ML estimates for possibly hypothetical materials (not calculations):

crystal	space group	case	functional	remark	result
amorphous C52H33Si15 at 1.864 g/cm³	-	-	ML-r2SCAN+rVV10	a learned potential made the glass	Young's modulus E 99 GPa
orthorhombic MgGeO3	Cmcm, no. 63	Li-for-Mg substitution (Li_Mg), in the growth regime where the defect forms most readily	ML-r2SCAN with HSE06 band edges	further charges may be stable	defect formation energy at mid-gap 0.1 eV
Si(100)–TiRe interface, with segregated Ge	-	-	ML-r2SCAN with HSE06 band edges	this method failed a lab check	electron injection barrier 0.3 eV
monoclinic Bi4FeO9	P2/c, no. 13	-	ML-HSE	-	ion-clamped dielectric constant 6.5
CaF2(110)/Li3NbO4(100) stack	-	-	ML-r2SCAN+rVV10 with HSE06 band edges	-	valence band offset ΔE_v (positive if lower in Li3NbO4) -2.3 eV
AlSiScOxNy glass (Al:Si:Sc = 55:36:9, O:N = 84:16)	-	-	ML-HSE	a learned potential made the glass	estimated gap with tail states 4.6 eV
trigonal RhGe4	P3_121, no. 152	-	ML-r²SCAN	-	room-temperature resistivity 124 μΩ·cm
AlAs0.5625Sb0.4375–In0.4375Al0.4375Ga0.125As heterointerface (substrate: InAs(110))	-	-	ML-HSE06 with spin–orbit coupling	this method failed a lab check	conduction band offset ΔE_c (positive if lower in AlAs0.5625Sb0.4375) -0.8 eV
Ta0.53Bi0.36Ti0.11O2.085 glass	-	-	ML-r²SCAN	a learned potential made the glass	static dielectric constant ε_0 25
triclinic La3In2ClO7	P-1, no. 2	-	ML-DD-RSH-CAM with spin-orbit coupling	-	estimated bandgap 5.3 eV
NaNbMo2S6	P-3	-	ML-r2SCAN+rVV10	-	shear modulus of elasticity 29 GPa
Si0.93Sc0.07O1.965 glass	-	-	an ML model of a learned potential	-	density 2.2 g/cm^3
As0.41Te0.36Se0.23 glass	-	-	ML-r2SCAN+rVV10	a learned potential made the glass	Young's modulus E 18 GPa
Sc3Si5Ni3	R-3	-	ML-r²SCAN	-	shear modulus of elasticity 80 GPa
tetragonal Zn2SiNiS2	P4/nmm, no. 129	(001) slab	ML-r²SCAN	-	electron work function 4.8 eV
monoclinic MgBeSeS	Pc, no. 7	interstitial Sb atom (Sb_i), in the growth regime where the defect forms most readily	ML-r2SCAN with HSE06 band edges	further charges may be stable	defect formation energy at mid-gap 3.9 eV
Ca3Zn3W2O12	Ia-3d	neutral O vacancy, O-rich	ML-r²SCAN	-	formation energy E_f 4.8 eV
orthorhombic Sc4Be17Ge2Ru2Pt10	Pbam, no. 55	-	ML-r²SCAN	-	plasma energy ħω_p 3.2 eV
Ag(110)/WN(0001) interface	-	-	ML-r2SCAN+rVV10	this method failed a lab check	W_sep 3.3 J m⁻²
C16H14F3N3O3	P-1	-	ML-r2SCAN+rVV10	-	effective mass of electrons 9 m₀
bilayer TaO2Br	-	-	ML-r2SCAN+rVV10	this method failed a lab check	work of separation W_sep 0.26 J m⁻²
monoclinic LiNdO2	P2_1/c, no. 14	(210) slab, from the bulk band edges	ML-r2SCAN+rVV10	4f levels left out	IP 5.0 eV
orthorhombic RbCuO2	Cmcm, no. 63	(110) slab	ML-r2SCAN+U+rVV10	-	IP 3.8 eV
monoclinic LiPrO2	P2_1/c, no. 14	interstitial H atom (H_i), in the growth regime where the defect forms most readily	ML-r2SCAN with HSE06 band edges	further charges may be stable	defect formation energy at mid-gap 1.0 eV
NbO(110) with an Y(0001) overlayer	-	-	ML-r2SCAN+rVV10	this method failed a lab check	W_sep 3.2 J m⁻²
triclinic Fe6SiGe2O15	P-1, no. 2	-	ML-r²SCAN	-	ε_s 15
PbSe(110)/ThSe(100) interface	-	-	ML-r2SCAN+rVV10	this method failed a lab check	W_sep 1.2 J m⁻²
cubic Sc6Zn2Rh3Au	Fm-3m, no. 225	-	ML-r²SCAN	-	plasma energy ħω_p 4.6 eV
rhombohedral Mn2FeNbO6	R3, no. 146	-	ML-r2SCAN+U	-	effective hole mass 6 m₀
Ta(110) on BaO-ended BaTiO3(001) (cubic perovskite structure)	-	-	ML-r2SCAN+rVV10 with HSE06 band edges	-	electron injection barrier -0.1 eV
orthorhombic Hf32PC24N7	Pmmm, no. 47	-	ML-r²SCAN	-	bulk elastic modulus 251 GPa
monoclinic Pt3AlSn5	C2/c, no. 15	-	ML-r²SCAN	-	shear modulus of elasticity 32 GPa